Machine-learning estimates, not calculations

According to surrogate HSE06, Va_C-mediated Cu_C diffusion in 4H-SiC (#186) (singly positive) has a migration barrier of 4.27 eV. At the ML-predicted HSE06 level, an aluminum substitutional on gallium adjacent to a tantalum substitutional on gallium in wurtzite GaN (remark: shallow levels aren't counted) shows a (+/2+) CTL above the VBM of 2.5 eV. At the ML-HSE06 level, Li on Mg's site next to interstitial Cr in MgO (Fm-3m) shows an association energy (> 0 is attractive) for Li_Mg (q = -1) + Cr_i (q = +2) ⇌ (Li_Mg-Cr_i) (q = +1) of 1.45 eV. According to ML-r2SCAN, interstitial arsenic (As_i) diffusion in bulk 2H-WS2 (#194) (singly negative) has a migration barrier of 0.99 eV. According to ML-predicted HSE06, In on Hf's site next to interstitial vanadium (V, which isn't a vacancy) in monoclinic HfO2 (P21/c) has an association energy (> 0 is attractive) for In_Hf (q = -1) + vanadium_i (q = +1) ⇌ (In_Hf-vanadium_i) (q = 0) of 0.57 eV. According to ML-HSE06, a chlorine interstitial defect adjacent to a manganese interstitial defect in Si-I has an association energy (> 0 is attractive) for neutral defects of 1.31 eV. At the surrogate HSE06 level, a potassium substitutional on zinc adjacent to a fluorine interstitial defect in wurtzite ZnO shows an association energy (> 0 is attractive) for Fermi level at the conduction band minimum of 0.17 eV. According to estimated HSE06, Zn on Al's site next to interstitial Mn in α-Al2O3 (R-3c) has an association energy (> 0 is attractive) for neutral defects of 5.2 eV. At the estimated HSE06 level, B on Ga's site next to Sn on Ga's site in β-Ga2O3 (C2/m) shows an association energy (> 0 is attractive) for B_Ga (q = +1) + Sn_Ga (q = +1) ⇌ (B_Ga-Sn_Ga) (q = +2) of -0.2 eV. According to ML-estimated HSE06, a lithium substitutional on zirconium adjacent to a carbon interstitial defect in monoclinic ZrO2 has an association energy (> 0 is attractive) for Li_Zr (q = -3) + C_i (q = -2) ⇌ (Li_Zr-C_i) (q = -5) of -0.78 eV. At the ML-HSE06 level, an iron substitutional on silicon adjacent to a scandium substitutional on silicon in alpha-quartz SiO2 (#154) shows an association energy (> 0 is attractive) for Fe_Si (q = 0) + Sc_Si (q = 0) ⇌ (Fe_Si-Sc_Si) (q = 0) of 1.08 eV. At the ML-estimated HSE06 level, K on Ge's site next to interstitial K in zinc-blende SiGe (F-43m) (an ordered alloy) (remark: shallow levels aren't counted) shows a (+/2+) CTL below the CBM of 1.03 eV. According to ML-r2SCAN, Va_O-mediated I_O diffusion in bixbyite Y2O3 (#206) (singly positive) has a migration barrier of 2.73 eV. According to estimated HSE06, a boron substitutional on cerium adjacent to a phosphorus substitutional on oxygen in ceria (CeO2) (remark: shallow levels aren't counted) has a (2-/0) CTL above the VBM of 2.45 eV. At the ML-HSE06 level, a calcium substitutional on zirconium adjacent to a titanium substitutional on hafnium in ordered Hf0.5Zr0.5O2 (#7) (ordered arrangement of the alloy atoms) (remark: shallow levels aren't counted) shows a (0/+) CTL above the VBM of 0.58 eV. At the ML-HSE06 level, a copper substitutional on zinc adjacent to a sodium substitutional on zinc in zincblende ZnS shows an association energy (> 0 is attractive) for Cu_Zn (q = +1) + Na_Zn (q = -1) ⇌ (Cu_Zn-Na_Zn) (q = 0) of 0.6 eV.